Surrogate-model predictions

We ran surrogate r2SCAN on Ru migration by the interstitial mechanism in C (space group Fd-3m) (diamond-cubic, charge +2) and found that its migration barrier is 3.22 eV.
When the -1 state of interstitial Al in HfO2 (space group P21/c) (monoclinic) is calculated with estimated r2SCAN, the activation energy for migration is 2.14 eV.